Predictions of a model fitted to DFT (not calculations):

Calculations on Rb₃Ca₂NpO₆ [C2/m] with ML-HSE yield a predicted bandgap energy of 3.1 eV.
Calculations on K₂Sb₄O₁₁ [Pmma] with ML-DD-RSH-CAM with spin-orbit coupling yield a predicted bandgap energy of 5.4 eV.
With ML-HSE, we obtain for MgPdPtSn [F-43m] a predicted bandgap energy of 0.0 eV.
Calculations on Fe₄Sn₉Ir₆Se₁₅ [C2] with ML-HSEsol yield a predicted bandgap energy of 1.0 eV.
With ML-HSE, we obtain for SrY₂F₈ [P4/mmm] a predicted bandgap energy of 9.1 eV.
Calculations on BaCo(SO₄)₂ [C2/m] with ML-HSE yield a predicted bandgap energy of 5.0 eV.
Calculations on NaZn2AlO4 [R-3m] with ML-HSE yield a predicted bandgap energy of 4.1 eV.
Calculations on MnDy2S4 [Fd-3m] with ML-HSE (remark: 4f levels left out) yield a predicted bandgap energy of 2.6 eV.
With ML-HSE, we obtain for BeTh₄Zr₂Cl₁₂ [P1] a predicted bandgap energy of 1.1 eV.
Calculations on CaLa₂Cu₂ZnSb₄ [P1̄] with ML-HSE yield a predicted bandgap energy of 0.1 eV.
With ML-HSE, we obtain for Tb₂SiO₄S [Pbcm] (remark: 4f levels left out) a predicted bandgap energy of 3.9 eV.
With ML-HSE, we obtain for NaZrVO₅ [C2/c] a predicted bandgap energy of 4.2 eV.
With ML-HSE, we obtain for Ce₃Np₃Tl₆Se₁₄ [P1̄] a predicted bandgap energy of 1.3 eV.
With ML-HSE, we obtain for SiB₂S₄ [P4̄2₁c] a predicted bandgap energy of 2.5 eV.
Calculations on Ca₆Zn₄Si₅O₂₀ [P3̄m1] with ML-DD-r2SCANH with spin-orbit coupling yield a predicted bandgap energy of 6.9 eV.
Calculations on KAmGeS₄ [P2₁] with ML-HSE yield a predicted bandgap energy of 2.0 eV.
Calculations on Cu₂HfI₆ [P4̄3m] with ML-HSE yield a predicted bandgap energy of 2.9 eV.
With ML-HSE, we obtain for CsRbZn₂O₃ [P4bm] a predicted bandgap energy of 3.3 eV.
Calculations on K₂Mg₃Cl₈ [C2/m] with ML-HSE yield a predicted bandgap energy of 6.6 eV.
With ML-HSE, we obtain for C₁₂H₉ClN₄OS [P1] a predicted bandgap energy of 3.5 eV.
With ML-HSE, we obtain for CrPtS₄ [P1̄] a predicted bandgap energy of 0.7 eV.
With ML-HSE, we obtain for LaZr2B9Ir2Au4 [C2/m] a predicted bandgap energy of 0.0 eV.
Calculations on TiSn₂GeS₆ [P1] with ML-DD-r2SCANH with spin-orbit coupling yield a predicted bandgap energy of 1.5 eV.
Calculations on V₁₂AlAs₃ [Pm] with ML-HSE yield a predicted bandgap energy of 0.0 eV.
With ML-HSE, we obtain for NaH₂PO₂ [F222] a predicted bandgap energy of 6.9 eV.
With ML-HSE, we obtain for ordered Si₀.₅Ge₀.₅B₂O₅ [P3] a predicted bandgap energy of 7.0 eV.
Calculations on CoB₄O₆F₂ [P3̄] with ML-HSE yield a predicted bandgap energy of 5.2 eV.
With ML-HSE, we obtain for Li₆BaHf₂Zr₂N₈ [R3̄m] a predicted bandgap energy of 1.9 eV.
Calculations on Ba₃Te₂Se [P3̄m1] with ML-HSE yield a predicted bandgap energy of 2.3 eV.
With ML-GW (G0W0 from r2SCAN), we obtain for ZrTi₂O₆ [Cm] a predicted bandgap energy of 4.8 eV.
Calculations on BaMg₂Ga [Cmcm] with ML-HSE yield a predicted bandgap energy of 0.0 eV.
Calculations on Y₂GaN₃ [P4/mmm] with an ML model of an optimally tuned hybrid with spin-orbit coupling yield a predicted bandgap energy of 0.9 eV.